Estimated by a model fitted to DFT

* tetragonal ZrO₂ (space group P4₂/nmc, no. 137), carbon diffusing interstitially, +2 charge state: surrogate r2SCAN migration barrier 1.27 eV